Estimates, from a fitted model

Table. ML-estimated band gap [electron-volts].
K2TbCl5: 6.14
Cd3Rb2Cl8: 4.87
CoLi2O2: 2.64
Na3Al3Ge7Se20: 2.52
MnCoBO4: 2.06
lead bromide chloride: 3.99
CrBaSeF: 1.49
AgTb2RbS4: 2.22
La3PSe5Br2: 2.25
AuSBr: 1.88
Rb0.2Na0.8Al11O17: 7.23
B2Te2IO9: 3.37
SiSbS3: 1.93
BeSc2S4: 2.47
LaRbTe2O6: 3.70
NaSc0.97Y0.03S2: 3.19
Sr3Hf0.9Ti0.1Ir2O9: 0.68
Cs3Re2Cl10O0.98Se0.02: 1.08
Na1.96Tl0.04ZnGe2Se6: 2.35
Al0.95Ga0.05I3O9: 4.23
Lu4Si2S3O7: 3.68
CdCuS2: 1.27
TiMnH6: 1.99
Mo5Cs4O17: 3.72